Estimated by a model fitted to DFT

Pd7Se2(100)/GaP(110) / estimated r2SCAN+rVV10 (remark: this method failed a lab check: work of separation) / ideal work of separation (W_sep) 1.8 J m-2
Nb2Se(100)/NdPdBi(110) / estimated r2SCAN+rVV10 (remark: this method failed a lab check: work of separation) / ideal work of separation (W_sep) 1.6 J m-2
Pm(0001)/V3Si(100) / estimated r2SCAN+rVV10 / ideal work of separation (W_sep) 3.1 J m-2
Pt2Ge(11-21)/Rh(110) / estimated r2SCAN+rVV10 / ideal work of separation (W_sep) 3.8 J m-2
R-3 Pd20Te7(11-20) on Cmcm LaRh(010) / estimated r2SCAN+rVV10 / ideal work of separation (W_sep) 2.3 J m-2
FePt(100)/ZrW2(100) / estimated r2SCAN+rVV10 / ideal work of separation (W_sep) 5.1 J m-2
P63/mmc AlTi4N3(0001) on R-3m RbPrSe2(10-11) / estimated r2SCAN+rVV10 (remark: this method failed a lab check: work of separation) / ideal work of separation (W_sep) 1.3 J m-2
I41/amd YSi2(001) on P-6m2 LiPd(0001) / estimated r2SCAN+rVV10 / ideal work of separation (W_sep) 3 J m-2